# Surrogate-model predictions for real and hypothetical materials

- Bi3Ta on amorphous SiO2: ML-r²SCAN (remark: a learned potential made the glass; this method failed a lab check) Φ_m,eff 4.11 eV
- amorphous HfSiO₄/largely disordered Mg₃Pd interface, with 2 interfacial O atoms per nm²: ML-r²SCAN (remark: a learned potential made the glass; this method failed a lab check) Φ_m,eff 3.76 eV
- largely disordered CdPt on amorphous ZrO2 with 2 O/nm² between them: ML-r²SCAN (remark: a learned potential made the glass; this method failed a lab check) Φ_m,eff 4.95 eV
- amorphous Al₂O₃/largely disordered Pb₃Zr interface, with 4.5 interfacial O atoms per nm²: ML-r²SCAN (remark: a learned potential made the glass; this method failed a lab check) Φ_m,eff 4.41 eV
- largely disordered BeTi on amorphous Al2O3 with 4.5 O/nm² between them: ML-r²SCAN (remark: a learned potential made the glass; this method failed a lab check) Φ_m,eff 3.66 eV
- largely disordered Mg on amorphous Al2O3: ML-r²SCAN (remark: a learned potential made the glass; this method failed a lab check) Φ_m,eff 3.30 eV
- AlGa on amorphous SiO2: ML-r²SCAN (remark: a learned potential made the glass; this method failed a lab check) Φ_m,eff 4.06 eV
- amorphous HfO₂/Cu₃Nb interface: ML-r²SCAN (remark: a learned potential made the glass; this method failed a lab check) Φ_m,eff 3.94 eV
- amorphous Al₂O₃/Ca₃Sc interface: ML-r²SCAN (remark: a learned potential made the glass; this method failed a lab check) Φ_m,eff 3.27 eV
- amorphous HfSiO₄/crystalline Ru₃Pd interface: ML-r²SCAN (remark: a learned potential made the glass; this method failed a lab check) Φ_m,eff 4.97 eV
- IrMo3 on amorphous Al2O3: ML-r²SCAN (remark: a learned potential made the glass; this method failed a lab check) Φ_m,eff 4.17 eV
- amorphous Al₂O₃/Lu₃Ta interface, with 4.5 interfacial O atoms per nm²: ML-r²SCAN (remark: a learned potential made the glass; this method failed a lab check) Φ_m,eff 3.28 eV
- amorphous HfO₂/BeHf interface, with 2 interfacial O atoms per nm²: ML-r²SCAN (remark: a learned potential made the glass; this method failed a lab check) Φ_m,eff 3.53 eV
- Au3Sc on amorphous HfSiO4: ML-r²SCAN (remark: a learned potential made the glass; this method failed a lab check) Φ_m,eff 4.15 eV
- amorphous Al₂O₃/Ni₃Au interface, with 4.5 interfacial O atoms per nm²: ML-r²SCAN (remark: a learned potential made the glass; this method failed a lab check) Φ_m,eff 5.66 eV
- WAl on amorphous Al2O3: ML-r²SCAN (remark: a learned potential made the glass; this method failed a lab check) Φ_m,eff 3.76 eV